orthorhombic Cs2BaDy2Te6 (Pnma) by ML-r²SCAN+rVV10 → average electron effective mass 0.63 m0
orthorhombic Sr3GeO4 (Pmn21) by ML-DFT-r2SCAN → average electron effective mass 1.07 m0
monoclinic C10H5Na2N3O4 (Cc) by ML-r²SCAN+rVV10 → average electron effective mass 6.8 m0
K2Cr2TiS6 (C2/m) by ML-DFT-r2SCAN → average electron effective mass 2.9 m0